1. monoclinic Be2MoO4(CO3) [P21]: ML-DFT-r2SCAN direction-averaged phonon thermal conductivity of the isotopically pure crystal at 300 K from the Boltzmann transport equation with r2SCAN 3.5 W/m-K
2. orthorhombic CsBa9LuSe14 [Ibam], at 300 K: ML-r2SCAN+rVV10 isotopically pure κph 0.85 W/m-K
3. monoclinic Nb5V5Zn2Cu3O30 [C2/c], at 300 K: ML-r2SCAN+U isotopically pure κph 1.87 W/m-K
4. orthorhombic Lu2ZrO5 [Cmc21], temperature: 300: ML-DFT-r2SCAN direction-averaged phonon thermal conductivity of the isotopically pure crystal at 300 K from the Boltzmann transport equation with r2SCAN 10.7 W/m-K
5. hexagonal KAlGe3O8 [P63/mmc], at 300 K: ML-DFT-r2SCAN isotopically pure κph 6.1 W/m-K
6. monoclinic Mg9Zn3N8 [C2/c], at 300 K: ML-DFT-r2SCAN isotopically pure κph 4.0 W/m-K
7. cubic Tl3VS4 (thallium vanadium sulfide) [I-43m], at 300 K: ML-r2SCAN+rVV10 isotopically pure κph 0.41 W/m-K
8. monoclinic BaCu2O3 [C2], at 300 K: ML-DFT-r2SCAN isotopically pure κph 3.7 W/m-K
9. triclinic MgIn2Co3P3O15 [P-1], at 300 K: ML-r2SCAN+U isotopically pure κph 4.0 W/m-K
10. trigonal LaAl(PO4)2 [P-3], at 300 K: ML-DFT-r2SCAN isotopically pure κph 2.88 W/m-K
11. tetragonal Ag2AlGaS4 [I-4], at 300 K: ML-DFT-r2SCAN isotopically pure κph 0.94 W/m-K
12. monoclinic Ra2AlAmO5 [P21], at 300 K: ML-r2SCAN+U isotopically pure κph 1.11 W/m-K
13. perovskite HoVO3, at 300 K: ML-r2SCAN+U isotopically pure κph 6.6 W/m-K
14. tetragonal FeSiMoO6 [P42nm], at 300 K: ML-r2SCAN+U isotopically pure κph 14.1 W/m-K
15. Ti2FePtSb2 [I-42d], at 300 K: ML-DFT-r2SCAN isotopically pure κph 10.6 W/m-K
16. monoclinic Sr3Fe2Sn3O12 [C2]: ML-r2SCAN+rVV10 direction-averaged phonon thermal conductivity of the isotopically pure crystal at 300 K from the Boltzmann transport equation with r2SCAN 5.2 W/m-K
17. orthorhombic Gd6Mg4Cd5S18 [Pbcn], at 300 K: ML-r2SCAN+rVV10 isotopically pure κph 1.44 W/m-K
18. triclinic OsSb3O8 [P1], at 300 K: ML-r2SCAN+U isotopically pure κph 4.5 W/m-K
19. hexagonal CsSrSb [P63/mmc], temperature: 300: ML-DFT-r2SCAN direction-averaged phonon thermal conductivity of the isotopically pure crystal at 300 K from the Boltzmann transport equation with r2SCAN 0.86 W/m-K
20. Sr2Sn [Fm-3m], temperature: 300: ML-DFT-r2SCAN direction-averaged phonon thermal conductivity of the isotopically pure crystal at 300 K from the Boltzmann transport equation with r2SCAN 3.5 W/m-K
21. orthorhombic silver gallium disulfide, at 300 K: ML-DFT-r2SCAN isotopically pure κph 1.00 W/m-K
22. trigonal Pb2MgCdTe2O12 [P-3], at 300 K: ML-DFT-r2SCAN isotopically pure κph 4.9 W/m-K
23. C4H6NiO6 [P1]: ML-r2SCAN+rVV10 direction-averaged phonon thermal conductivity of the isotopically pure crystal at 300 K from the Boltzmann transport equation with r2SCAN 2.31 W/m-K
24. tetragonal Am(OH)2Cl [P-42m], at 300 K: ML-DFT-r2SCAN isotopically pure κph 3.9 W/m-K
25. trigonal Li2ThN2 [P-3m1], temperature: 300: ML-DFT-r2SCAN direction-averaged phonon thermal conductivity of the isotopically pure crystal at 300 K from the Boltzmann transport equation with r2SCAN 6.8 W/m-K
26. Ba15Cu8ScO24 [P1], at 300 K: ML-r2SCAN+U isotopically pure κph 2.16 W/m-K
27. orthorhombic Na2Zn3SiAs3P [I212121]: ML-DFT-r2SCAN direction-averaged phonon thermal conductivity of the isotopically pure crystal at 300 K from the Boltzmann transport equation with r2SCAN 1.21 W/m-K
28. hexagonal Rb8SnO6 [P63cm], at 300 K: ML-DFT-r2SCAN isotopically pure κph 0.89 W/m-K
29. triclinic AgCrTiO4 [P-1], at 300 K: ML-DFT-r2SCAN isotopically pure κph 5.0 W/m-K
30. triclinic TlGaSi7Te12 [P1], temperature: 300: ML-DFT-r2SCAN direction-averaged phonon thermal conductivity of the isotopically pure crystal at 300 K from the Boltzmann transport equation with r2SCAN 0.258 W/m-K
31. triclinic Mg3Zn3In10Te15S6 [P-1], at 300 K: ML-r2SCAN+rVV10 isotopically pure κph 1.92 W/m-K
32. orthorhombic Ac3BSe6 [Cmc21]: ML-DFT-r2SCAN direction-averaged phonon thermal conductivity of the isotopically pure crystal at 300 K from the Boltzmann transport equation with r2SCAN 1.44 W/m-K